Surrogate-model predictions

AlInP<sub>2</sub>(100) [zincblende (110)] with a PdCoO<sub>2</sub>(01-15) overlayer / surrogate r2SCAN+rVV10 (remark: this method failed a lab check: work of separation) / W<sub>sep</sub>: 1.94 J m-2
Ag<sub>2</sub>SiS<sub>3</sub>(001) with a RuTe<sub>2</sub>(100) overlayer / surrogate r2SCAN+rVV10 / W<sub>sep</sub>: 0.71 J m-2